Estimated by a model fitted to DFT

Ta-terminated TaN(10−11) (tungsten carbide type)/CuAu(101) interface by estimated r2SCAN+rVV10 (remark: this method has passed no lab check, and failed one on pairs that react) -> ideal work of separation 3.51 J m-2
C2/m NbTe2(10-1) on Pm-3m MgAg(100) by estimated r2SCAN+rVV10 -> ideal work of separation 0.86 J m-2
film of tetragonal YSi2(103) on BaAg5(10-10) by estimated r2SCAN+rVV10 -> ideal work of separation 1.53 J m-2
Pm-3m SrTiO3(110) on Fm-3m KBr(110) by estimated r2SCAN+rVV10 -> ideal work of separation 0.51 J m-2